compound, symmetry, system, functional, remark, result
BiAu₃Mg₂, "P4/mmm, #123", -, ML-r2SCAN, -, plasma frequency 6.64 eV
La2MgMnO6, Pc, -, ML-r2SCAN, -, shear modulus 84 GPa
"amorphous hafnium bismuth oxynitride (Bi/(Hf+Bi) = 0.04, N/(N+O) = 0.65)", -, -, ML-r²SCAN+rVV10, a learned potential made the glass, Young's modulus 163 GPa
V₂PrK₃O₈, "Pca2₁, #29", -, ML-r2SCAN, 4f levels left out, estimated band gap 4.12 eV
ordered Zr₀.₅Ti₀.₅PdCuIn, "P4̄m2, #115", -, ML-r2SCAN, -, bulk modulus 143 GPa
TlScVCl6, Cm, -, ML-r²SCAN+U+rVV10, -, hole mass 22.4 m_e
SnMg₃AcBO₈, "P2₁2₁2₁, #19", -, ML-r2SCAN, -, mean electron mass 0.45 m_e
P4/nmm BaHfN2(001) on Imma Zn2SnO4(101) [spinel (111)], -, -, ML-r²SCAN+rVV10 with HSE06 band edges, -, valence offset (film less substrate) 2.26 eV
RhNaSeS, "R3m, #160", -, ML-HSE06, -, electronic permittivity 9.3
ScV3O9, Cc, at 300 K, ML-r2SCAN, -, isotopically pure lattice thermal conductivity 1.30 W/(m K)
AlScO₃/BiGaO₃ heterojunction on CaSnO₃(001), -, -, an ML model of a dielectric-dependent hybrid+SOC, this method failed a lab check, electron barrier from the first layer into the second -2.03 eV
ScZrCuGa, F-43m, -, ML-r²SCAN+rVV10, -, estimated band gap 0.00 eV